# Output of a DFT surrogate

We ran ML-PBEsol+U on KPbTiTaO6 (R3m) and found that its total infrared intensity is 18307 km/mol.